According to ML-r2SCAN, Ge3SbO8 (Immm, #71) has a Drude plasma energy ħΩ_p of 2.94 eV.
According to ML-r2SCAN+rVV10, H28C27S2N4O11 (P21/c, #14) has a hole effective mass mp* of 11.5 m_0.
According to ML-r2SCAN+rVV10 with HSE06 band edges, the R-3m KBiS2(10-14)/I-42d CuAlS2(110) heterojunction has a valence-band edge of the film above that of the substrate of -0.64 eV.
According to ML-DD-r2SCANH, NaGeO(OH)3 (P-421m, #113) has an estimated electronic band gap of 8.50 eV.